Estimates for ideal, clean interfaces

crystal & functional & remark & work of separation [J/m²] \\
\hline
Pnma Fe3C(110) on P63/mmc Ta4AlC3(0001) & surrogate r²SCAN+rVV10 & - & 4.6 \\
cubic SrHg(100)/cubic CdTe(100) stack & surrogate r²SCAN+rVV10 & this method failed a lab check: work of separation & 1.28 \\
Ir(111)/CaMoO$_{4}$(001) interface & surrogate r²SCAN+rVV10 & this method failed a lab check: a work of adhesion's change between two substrates & 0.85 \\
hexagonal Co(0001)/cubic KHgF$_{3}$(110) stack & surrogate r²SCAN+rVV10 & this method failed a lab check: work of separation & 1.71 \\
Cr(110)/Si-terminated V$_{3}$Si(111) interface & surrogate r²SCAN+rVV10 & this method has passed no lab check, and failed one on pairs that react & 3.93 \\
cubic LuMg(110)/orthorhombic K$_{2}$PtS$_{2}$(001) stack & surrogate r²SCAN+rVV10 & this method failed a lab check: work of separation & 0.68 \\
CsCl-type TmTl(111)/D03 Fe$_{3}$Al(111) stack & surrogate r²SCAN+rVV10 & - & 2.89 \\
cubic CdTe(110)/trigonal La$_{2}$O$_{3}$(01-11) stack & surrogate r²SCAN+rVV10 & - & 0.43 \\
hexagonal ScB$_{2}$(10-11)/cubic ZrMo$_{2}$(111) stack & surrogate r²SCAN+rVV10 & - & 4.55 \\
orthorhombic V$_{2}$C(110)/tetragonal Hf$_{3}$Si$_{2}$(110) stack & surrogate r²SCAN+rVV10 & - & 4.9 \\
Zr(0001)/ZrSi(111) interface & surrogate r²SCAN+rVV10 & this method has passed no lab check, and failed one on pairs that react & 3.4 \\
C2/m TaSb2(20-1) on P4/mmm FePt(001) & surrogate r²SCAN+rVV10 & - & 2.95 \\